Surrogate-model predictions

Al2O3 (C2/m), Cr migration by the interstitial mechanism, θ-phase, charge +1 by surrogate HSE06 => hopping barrier for long-range diffusion 0.43 eV
zinc-blende AlAs, Ge on interstitial sites carrying total charge +4 by ML-predicted HSE06 => migration barrier 1.93 eV
zinc-blende ZnTe, As(Zn) diffusing via V(Zn) in the -1 charge state by ML-r2SCAN => migration barrier 1.72 eV
GeO2 (P3121), interstitial Br [+3], α-quartz by estimated r2SCAN => migration barrier 1.21 eV